Estimated by a model fitted to DFT

Formula	Functional	Remark	W_sep [J/m^2]
NdSe(100)/TiB(001) interface	ML-r2SCAN+rVV10	-	2.21
P-62m Pt2Ge(10-11) on Fm-3m LaBi(100)	ML-r2SCAN+rVV10	-	2.04
CoSn2(100)/TbMg(110) interface	ML-r2SCAN+rVV10	-	1.96
I4/mmm Ba2PbO4(001) on Fm-3m RbH(100)	ML-r2SCAN+rVV10	-	0.74
NdGa2(10-11)/rhombohedral MoS2(0001) interface	ML-r2SCAN+rVV10	this method failed a lab check: work of separation	0.81
Mo(110) in contact with RhSi(110)	ML-r2SCAN+rVV10	this method has passed no lab check, and failed one on pairs that react	4.04
Pt(001) in contact with Ni2Si(210)	ML-r2SCAN+rVV10	this method has passed no lab check, and failed one on pairs that react	4.45
P-6m2 WC(11-20) on Pm-3m PrB6(111)	ML-r2SCAN+rVV10	-	3.41